Neural-network predictions for real and hypothetical materials (not first-principles results):

a-Si₀.₇₅Ta₀.₂₅O₁.₂₉₃N₀.₅₅₄ / ML-r²SCAN+rVV10 (remark: a learned potential made the glass) / energy of formation ΔE_f -2.31 eV atom⁻¹
Ca₃₃Mn₄NiO₃₈ (P1̄, no. 2) / ML-r²SCAN+U / shear modulus G 79 GPa
Zr3CoSi2 (Pnma) / ML-DFT-r2SCAN / ω_p 1.83 eV
CoGa4B2O10 (P21/c), (100) surface, from the bulk band edges / ML-DFT-HSE06 / ionization potential (IP) 7.06 eV
Sr₂Bi₂O₂Se₃ (C2/m, no. 12), Pd replacing Sr (Pd_Sr) / ML-DFT-HSE06 (remark: further charges may be stable) / acceptor ionization energy (0/1−) 0.58 eV
VPd₆Rh₅ (Cmmm, no. 65), (021) facet / ML-RPBE / surface energy 1.60 J/m2
Cd₂LaTaO₆ (R3̄, no. 148), (112̄0) facet, from the bulk band edges / ML-DFT-HSE06 / ionization potential (IP) 7.07 eV
Fm3̄m Au(100)/Fm3̄m GeTe(111) Schottky contact / ML-r²SCAN+rVV10 with HSE06 band edges (remark: this method failed a lab check) / n-type Schottky barrier height 0.40 eV
Nb₃GaSb (Cmce, no. 64) / ML-r²SCAN+rVV10 / formation energy per atom -0.35 eV atom⁻¹
Co2Ti3W(PO4)6 (P3m1) / ML-r²SCAN+U / hole effective mass 17.6 m_e
BaSrCuGe₃ (Fmmm, no. 69) / ML-DFT-r2SCAN / ω_p 1.44 eV
a-Ga₀.₇Hf₀.₃ON₀.₄₃ on a MoS₂ monolayer substrate / ML-r²SCAN with hybrid band edges (remark: a learned potential made the glass; this method failed a lab check) / conduction band discontinuity (Ga₀.₇Hf₀.₃O₁N₀.₄₃ relative to MoS₂) 0.95 eV
PbZr0.75Sn0.25O3/Ba0.5Sr0.5ZrO3 on LaScO3(001) / an ML model of a dielectric-dependent hybrid + spin-orbit coupling (remark: this method failed a lab check) / conduction band offset (Ba₀.₅Sr₀.₅ZrO₃ relative to PbZr₀.₇₅Sn₀.₂₅O₃) 1.07 eV
Rh₆Zn₅Al (Cmmm, no. 65) / ML-DFT-r2SCAN / formation energy per atom -0.58 eV atom⁻¹
a-Si₁₄Sb₈Te₇₈ / ML-DFT-HSE06 (remark: a learned potential made the glass) / estimated E_g (without band tails) 1.36 eV
Ge₁₋ₓSnₓ (x = 0.0625)/Si₁₋ₓGeₓ (x = 0.40625) interface (substrate: GaAs(001)) / ML-HSE06 + spin-orbit coupling (remark: this method failed a lab check) / valence band offset (Ge₀.₉₃₇₅Sn₀.₀₆₂₅ relative to Si₀.₅₉₃₇₅Ge₀.₄₀₆₂₅) 0.54 eV
NiGe on F-terminated diamond(001) / ML-DFT-r2SCAN / interface energy per unit area -2.69 J/m2
Fd-3m MgAl2O4(111) on R-3m KNdTe2(0001) / ML-r²SCAN+rVV10 with HSE06 band edges (remark: 4f levels left out) / valence band offset (MgAl₂O₄ relative to KNdTe₂) -1.96 eV
La₂Pd₃B₂ (Cmcm, no. 63) / ML-DFT-r2SCAN / shear modulus G 30.8 GPa
Nd₃CdGaS₇ (P6₃, no. 173) / ML-r²SCAN and HSE06 / high-frequency relative permittivity 6.39
C12H16O5 (P-1) / ML-r²SCAN+rVV10 / electron effective mass 8.5 m_e
CdZnTe₂(110) with a ScPd₃ overlayer / ML-DFT-r2SCAN / interface energy per unit area 0.44 J/m2
amorphous Sn0.7Nb0.3O1.31N0.56 on GaN / ML-r²SCAN with hybrid band edges (remark: a learned potential made the glass; this method failed a lab check) / conduction band discontinuity (Sn₀.₇Nb₀.₃O₁.₃₁N₀.₅₆ relative to GaN) -0.17 eV
a-Ge₄₃Te₄₈S₉ / ML-DFT-r2SCAN (remark: a learned potential made the glass) / ε_s 27.3
R3̄m LiPb(101̄1) on a Cm ScAl₃N₄(010) [wurtzite (11-20)] substrate / ML-r²SCAN+rVV10 (remark: this method failed a lab check) / W_sep 1.15 J/m2
Mo₅₆Al₄₄ metallic glass / ML-DFT-r2SCAN (remark: a learned potential made the glass) / energy of formation ΔE_f 0.01 eV atom⁻¹
Y2CoMnO6 (P21/c) / ML-r²SCAN+U (remark: without LO-TO splitting) / highest-frequency Γ mode without LO–TO splitting 633 1/cm
CdCu₂Mo₃O₁₂ (P2/c, no. 13), Mo-on-Cd antisite defect (Mo_Cd) / ML-r²SCAN with HSE06 band edges (remark: further charges may be stable) / transition level ε(1+/0) measured from the VBM 3.10 eV
YMg₉Nb₃Zn₃O₁₈ (P4̄m2, no. 115) / ML-DFT-r2SCAN / B_0 176 GPa
Sc₄GeBr₆ (Pbam, no. 55) / ML-DFT-HSE06 / estimated E_g 0.00 eV
W₇TcGa₄ (C2, no. 5) / ML-DFT-r2SCAN / estimated E_g 0.00 eV
NbOsB (Pbam, no. 55) / ML-DFT-r2SCAN / B_0 319 GPa